Machine-learning estimates for real and hypothetical materials

[ML-r2SCAN] Li6PdIn2 in Pnnm: formation energy = -0.3 eV/atom
[ML-HSE06] tysonite-type BiF3(10-10) surface, from the bulk band edges: ionization potential = 8.5 eV